Within ML-r²SCAN, quasi-harmonic to first order, Al1 Be6 Si1 Sr4 (space group P-6m2, No. 187) is found to have a mean linear thermal expansion coefficient at room temperature from r2SCAN of 14.6 ppm/°C.

ZnO(10-10) with a ScAg overlayer was studied in ML-r²SCAN with HSE06 band edges (remark: this method failed a lab check), where its barrier height ΦBn equals -0.27 eV.

Within ML-DFT (r2SCAN), Hf2 Mn3 Pd2 Ru4 Ta2 (space group Fm-3m, No. 225) is found to have a Drude plasma energy ħΩ_p of 2.71 eV.

a Fm-3m Al(110) contact on Pnma SrZrO3(010) was studied in ML-r²SCAN+rVV10 with HSE06 band edges (remark: this method failed a lab check), where its barrier height ΦBn equals 1.09 eV.

amorphous Al65Hf35 oxynitride with 46% N was studied in ML-DFT (r2SCAN) (remark: a learned potential made the glass), where its static relative permittivity εr equals 14.4.

B4 Sc1 V1 (space group P6/mmm, No. 191) was studied in ML-DFT (r2SCAN) (remark: without LO-TO splitting), where its top zone-centre optical mode equals 868 cm-1.

F9 V1 W1 (space group C2/m, No. 12) was studied in ML-r²SCAN+rVV10, where its estimated electronic band gap equals 0.90 eV.

Within ML-r²SCAN+rVV10 with HSE06 band edges, Pnnm FeSe2(101) on Fm-3m SrS(100) is found to have a valence band lineup (FeSe2 measured from SrS) of 0.42 eV.